ML-DFT-r2SCAN gives Li2PdIn (#216) a B0 of 65 GPa.